# Neural-network predictions

Calculations on Nb at the W position (NbW) in WTe2 (tungsten telluride) (P6_3/mmc, No. 194) with ML-r2SCAN+rVV10 with HSE06 band edges (remark: further charges may be stable) yield an E(0/−) - E_VBM of 0.14 eV.

With ML-r2SCAN, we obtain for Cu2FeSe3 (Pnma) a rigidity modulus of 16.8 GPa.

With ML-r2SCAN+rVV10, we obtain for LiAsO4·3H2O (P6_3mc, No. 186) a hole mass of 11.4 mₑ.

Calculations on Al (111) bonded to Ti2N (101) with ML-r2SCAN+rVV10 (remark: this method failed a lab check) yield a work of separation of 2.77 J m-2.

Calculations on Sr3Zn2O5 (C2, No. 5) with ML-r2SCAN yield a hole mass of 3.03 mₑ.

Calculations on the Cd0.3125Hg0.6875Te/CdTe0.625S0.375 heterojunction grown on CdTe(001) with ML-HSE06 + SOC (remark: this method failed a lab check) yield a band offset CBM(CdS0.375Te0.625) − CBM(Hg0.6875Cd0.3125Te) of 0.54 eV.

With ML-r2SCAN, we obtain for the neutral Cd vacancy (VCd) in CdAlON (Pmc2_1, No. 26) (under cadmium-rich conditions) a defect formation enthalpy ΔH_f of 3.70 eV.

Calculations on Nd5Ni19B6 (P6/mmm, No. 191) with ML-r2SCAN (remark: 4f levels left out) yield an estimated energy band gap of 0.00 eV.

Calculations on KAg (P-1, No. 2) with ML-r2SCAN yield a resistivity ρ at 300 K of 26.5 μΩ-cm.

With ML-HSE06, we obtain for Rb7Al5Cu2Ge7H14 (Cmcm, No. 63) an estimated energy band gap of 1.75 eV.

With ML-r2SCAN+rVV10, we obtain for amorphous Te39Ni38Ti23 (remark: a learned potential made the glass) a modulus of elasticity of 53 GPa.

Calculations on Ca2TiCoO6 (Pmna, No. 53) with ML-r2SCAN+U (remark: without LO-TO splitting) yield a highest phonon wavenumber at q = 0 (without LO–TO splitting) of 781 cm-1.

Calculations on the (112) facet of Be2TeSe (P-4m2, No. 115) (from the bulk band edges) with ML-r2SCAN+rVV10 yield an E_vac − E_VBM of 5.62 eV.

With ML-r2SCAN with HSE06's shift, we obtain for amorphous S50Ge28As22 (remark: a learned potential made the glass; this method failed a lab check) an estimated E_g (Tauc) of 1.61 eV.

Calculations on amorphous W53Ti41Al6 with ML-r2SCAN (remark: a learned potential made the glass; the modulus is about 15% above a fully relaxed glass's) yield a modulus of elasticity of 145 GPa.

Calculations on Sr2CuMnO3Se (P4/nmm) with ML-r2SCAN yield a rigidity modulus of 50 GPa.

Calculations on Mg9Ag8Pt5Au (Pmn2_1, No. 31) with ML-r2SCAN yield a formation energy per atom of -0.46 eV/atom.

Calculations on CrReGe3B2 (P-3m1, No. 164) with ML-r2SCAN yield a formation energy per atom of 0.05 eV/atom.

Calculations on a Si0.9Lu0.1O1.95/4H-SiC gate stack with ML-r2SCAN with hybrid band edges (remark: a learned potential made the glass; this method failed a lab check) yield a conduction band offset (Si0.9Lu0.1O1.95 minus 4H-SiC) of 2.64 eV.

Calculations on the (114) facet of K2ZnO2 (I4/mmm, No. 139) (from the bulk band edges) with ML-HSE06 yield an E_vac − E_VBM of 4.25 eV.

Calculations on the SrSnO3/Pb0.5Sr0.5ZrO3 heterojunction grown on YAl0.5Sc0.5O3(001) with an ML model of a dielectric-dependent hybrid + SOC (remark: this method failed a lab check) yield a band offset CBM(Sr0.5Pb0.5ZrO3) − CBM(SrSnO3) of 0.99 eV.

Calculations on Cs4SrSb2 (R-3m, No. 166) with ML-HSE06 yield an estimated energy band gap of 1.15 eV.

With ML-r2SCAN+rVV10, we obtain for amorphous Nb0.25Te0.75 (remark: a learned potential made the glass) a modulus of elasticity of 26.1 GPa.

Calculations on ZrO2 with a Lu3Mg overlayer with ML-r2SCAN (remark: a learned potential made the glass) yield an unrelaxed work of adhesion of 4.46 J m-2.